Q: What does ML-DFT (r2SCAN) give for Ba<sub>2</sub>Ir<sub>2</sub>Sb (No. 71)?
A: The states at Fermi level is 0.468 per eV per atom.

Task: estimate the ML-DFT (r2SCAN) result for TiV3Co2 (Fmm2).
Answer: reflectance (450 nm) 58.1 %

Q: What does ML-r2SCAN+rVV10 give for GeNb2O7 (P21/c)?
A: The net moment is 0.000 μB per atom.

Q: What does ML-DFT (r2SCAN) give for Y<sub>10</sub>Sn<sub>5</sub>B<sub>4</sub>Pd<sub>6</sub> (No. 127)?
A: The elastic constant (C12) is 59 GPa.

Q: What does ML-DFT (r2SCAN) give for ScCu<sub>4</sub> (No. 74)?
A: The lowest plasmon is 12.4 eV.

Q: What does ML-DFT (r2SCAN) give for MoV<sub>4</sub> (No. 87)?
A: The Young's modulus is 145 GPa.

Task: estimate the ML-DFT (r2SCAN) result for NiRh<sub>2</sub>Sr (No. 99).
Answer: interband ε2 (3 eV) 10.2

Task: estimate the ML-r2SCAN+rVV10 shifted to the HSE06 gap result for Ba13H17FO3S (P21).
Answer: predicted onset above band gap 0.092 eV

Task: estimate the ML-DFT (r2SCAN) result for Mg<sub>2</sub>Mo<sub>3</sub>Si (No. 166).
Answer: volume 16.6 Å³ per atom

Task: estimate the ML-DFT (r2SCAN) result for La2Cu2Ge15 (R-3m).
Answer: permittivity at 633 nm (ε2) 24.5

Task: estimate the ML-r2SCAN+rVV10 result for Nb<sub>2</sub>AsS<sub>10</sub> (No. 18).
Answer: zero point energy 47.8 meV/atom

Task: estimate the ML-DFT (r2SCAN) result for Hf2Fe7Co3B8 (P-31m).
Answer: interband ε2 (1.5 eV) 27.8